Estimated by a model fitted to DFT

| formula | space group | case | functional | result |
|---|---|---|---|---|
| wurtzite GaN | - | first-neighbour pair formed by Re substituting for Ga and interstitial Co | ML-predicted HSE06 | pair binding energy for a Fermi level at mid-gap -0.11 eV |
| α-Al2O3 | - | calcium atom occupying an aluminum site next to a Mn_i interstitial | surrogate HSE06 | fixed-charge binding energy for Ca_Al(-1) + Mn_i(+3) → Ca_Al–Mn_i(+2) 1.76 eV |
| Hf0.5Zr0.5O2 in hafnia's polar orthorhombic form, with Hf and Zr in alternate (001) planes | - | nearest-neighbor pair of a P atom occupying an O site and Mn at a Hf site | ML-estimated HSE06 | binding energy of the complex formed via Mn_Hf(-1) + P_O(-1) → Mn_Hf–P_O(-2) 0.8 eV |
| silicon | - | nearest-neighbor pair of N in place of one Si atom and Ag on the Si site | surrogate HSE06 | binding energy (Fermi level at mid-gap) 1.88 eV |
| diamond-cubic Ge | Fd-3m | 1NN complex of the P-on-Ge substitution with Zn substituting for Ge | estimated HSE06 | binding energy evaluated at the conduction band's bottom 0.9 eV |
| monoclinic HfO2 | - | Hf monovacancy adjacent to the Be interstitial | estimated HSE06 | binding energy (positive if they attract) (between neutral defects) 8.09 eV |
| hafnon, HfSiO4 | - | Br-on-O substitution directly beside the N_i defect | ML-predicted HSE06 | neutral binding energy 3.79 eV |
| C | Fd-3m | B_C substitutional defect adjacent to a single Pd atom replacing C | ML-estimated HSE06 | neutral complex dissociation energy 3.01 eV |